According to ML-r2SCAN+rVV10, TaN (101̄0) [P6̄m2] on top of ilmenite-type CaSnO₃ (101̄4) (remark: this method failed a lab check) has a W_sep of 1.4 J/m². At the ML-DFT (r2SCAN) level, Tl₂Ir₂TaO₅ (space group P2/c) shows a heat of formation of -1.5 eV/atom. According to ML-r2SCAN+rVV10, Cs₃Sc₃NpSe₈ (space group R3̄m) has a hole effective mass mh* of 3.1 mₑ. At the ML-DFT (LDA) level, Pd₂V₂W₃Zn (space group P4/mmm) shows a predicted bandgap energy of 0.0 eV. According to ML-DFT (r2SCAN), Y₂C₂Te (space group C2/c) has a compression modulus of 74 GPa. According to ML-r2SCAN+U, LiLaCo₂O₄ (space group Cm) has a compression modulus of 112 GPa. According to ML-r2SCAN with HSE06 band edges, Au3Cu on BeTe(110) (remark: this method failed a lab check) has an n-SBH of 1.8 eV. At the ML-r2SCAN+rVV10 level, LaB₆ (111) with a Bi (0001) overlayer (remark: this method failed a lab check) shows a W_sep of 0.5 J/m². At the ML-r2SCAN+rVV10 level, NbAs₂ (201̄) on top of SiC (110) [F4̄3m] (remark: this method failed a lab check) shows a W_sep of 2.2 J/m². At the ML-HSE06 + spin-orbit coupling level, the GaAs/AlAsP (6.25% P) heterojunction grown on Ge(110) (remark: this method failed a lab check) shows a ΔEv (GaAs relative to AlAs₀.₉₃₇₅P₀.₀₆₂₅) of 0.6 eV. According to an ML model of a dielectric-dependent hybrid + spin-orbit coupling, Ba0.5Sr0.5HfO3/YInO3 on KTaO3(001) (remark: this method failed a lab check) has a ΔEv (Ba₀.₅Sr₀.₅HfO₃ relative to YInO₃) of -0.6 eV. At the ML-r2SCAN with hybrid band edges level, an amorphous Lu₂Ca₂O₅/Si stack (remark: a learned potential made the glass; this method failed a lab check) shows a ΔEc (Lu₂Ca₂O₅ relative to Si) of 1.4 eV. At the ML-r2SCAN+U and PBEsol+U level, ordered Ba₃Mg₀.₅Zn₀.₅CoO₆ (space group C2/c) shows a static εr of 18. According to ML-r2SCAN+rVV10, amorphous Al68Ir18Hf14 oxynitride with 18% N (remark: a learned potential made the glass) has a modulus of elasticity in tension of 158 GPa. At the ML-r2SCAN+rVV10 level, MgCrIn₄As₄S₂ (space group Pna2₁) (remark: without LO-TO splitting) shows an ω_max(Γ) of 321 cm^-1. At the ML-DFT (r2SCAN) level, the (100) facet of Mg₃Nb₄O₁₂F₂ (space group C2/c) shows an ionization potential of 8.1 eV. According to ML-r2SCAN+rVV10, RuSi (110) with a TiAl (101) overlayer (remark: this method failed a lab check) has a W_sep of 3.7 J/m². At the ML-DFT (r2SCAN) level, the crystalline Hf₃VN₄/amorphous Al₂O₃ interface, with 7 interfacial O atoms per nm² (remark: a learned potential made the glass) shows a W_sep (unrelaxed) of 4.3 J/m². According to ML-DFT-PBEsol, MgTi₃Ta₂N₆ (space group C2/m) has a heat of formation of -1.6 eV/atom. According to ML-DFT-PBEsol, SrZn7Ni2Rh4 (space group I4mm) has a resistivity ρ at 300 K of 19 uOhm cm. According to ML-DFT (r2SCAN), the (102) facet of ordered Hg₀.₅Zn₀.₅GeP₂ (space group I4̄) has a γ_surf of 0.7 J/m². At the ML-r2SCAN+rVV10 level, 1L-MoTe₂ contacted by HfTe₂ shows a Wad (unrelaxed) of 0.3 J/m². At the ML-DFT (r2SCAN) level, the (103) facet of CeNi₂Ge₂ (space group I4/mmm) shows a γ_surf of 1.2 J/m². At the ML-r2SCAN+rVV10 level, BaTh₃Cu₇As₅ (space group P2/c) shows a predicted bandgap energy of 0.0 eV. At the ML-DFT (r2SCAN) level, NaMnTa2O6 (space group P42/nmc) shows a predicted bandgap energy of 0.0 eV. At the ML-DFT (r2SCAN) level, the (100) surface of SrZrSi2O7 (space group P21/c) (from the bulk band edges) shows an ionization potential of 7.5 eV. At the ML-r2SCAN+D4 level, ordered GeTe₀.₂Se₀.₈ (space group Cm) (remark: without LO-TO splitting) shows an ω_max(Γ) of 193 cm^-1. At the ML-DFT (r2SCAN) level, Sc₂SnTe₉Au₃ (space group P2₁3) shows a predicted bandgap energy of 0.0 eV. According to ML-r2SCAN+rVV10 with HSE06 band edges, SrNiF₆ (112̄0) contacted by PdCoO₂ (011̄2) (remark: this method failed a lab check) has an n-SBH of 0.6 eV. According to ML-DFT (r2SCAN), non-crystalline Nb₀.₆₄Al₀.₁₆Ti₀.₁₃Si₀.₀₇O₂.₂₄ (remark: a learned potential made the glass) has an εs of 18. At the ML-r2SCAN+rVV10 with HSE06 band edges level, ZnO (0001)A deposited on SrWO₄ (001) shows a ΔEv (ZnO relative to SrWO₄) of 1.3 eV. At the ML-DFT (r2SCAN) level, an isolated Mn impurity in fcc Sn shows an enthalpy of dissolution of the solute from its elemental form of 0.5 eV.